crystal; space group; case; method; heat of solution from its element [eV]
Mn; I-43m; dilute Sn solute; ML-r²SCAN; -0.26
Hf; No. 191; dilute Sn dopant; ML-r²SCAN; -0.74
face-centered cubic Pd; -; dilute S dopant; ML-r²SCAN; 0.29
Mo; No. 229; dilute Rh dopant; ML-r²SCAN; 0.60
bcc Ag; -; dilute Co dopant; ML-r²SCAN; 1.22
Au; No. 225; dilute Ta dopant; ML-r²SCAN; 0.41
Ir; No. 225; dilute Ba dopant; ML-r²SCAN; 5.51
C; P63/mmc; dilute Co solute; ML-r²SCAN+rVV10; 5.32